Machine-learning estimates, not calculations

Calculations on a Ni(111) coating on Ni2B(112) with surrogate r2SCAN+rVV10 (remark: this method has passed no lab check, and failed one on pairs that react) yield an ideal work of separation (W_sep) of 4.22 J/m^2. Calculations on P-3m1 SrMg2As2(0001) on P-3m1 Sm2O2S(01-11) with surrogate r2SCAN+rVV10 yield a separation work of 0.82 J/m^2. With surrogate r2SCAN+rVV10, we obtain for R32 Ni3Se2(10-11) on I4/m Nb4N5(100) a separation work of 1.51 J/m^2. Calculations on a film of hexagonal AlB2(0001) on cubic HfRu(111) with surrogate r2SCAN+rVV10 yield a separation work of 4.71 J/m^2. Calculations on P21/c Ba2TiO4(10-1) on Pm-3m Sr3BiN(110) with surrogate r2SCAN+rVV10 yield a separation work of 0.94 J/m^2. With surrogate r2SCAN+rVV10, we obtain for a film of orthorhombic Ni3B(010) on cubic SrCl2(111) (remark: this method failed a lab check: work of separation) a separation work of 0.97 J/m^2. With surrogate r2SCAN+rVV10, we obtain for a film of cubic Li2AgSb(110) on cubic Ca3SnO(110) a separation work of 1.1 J/m^2. With surrogate r2SCAN+rVV10, we obtain for a film of pyrite-type PdSb2(111) on tetragonal WSi2(110) a separation work of 2.94 J/m^2.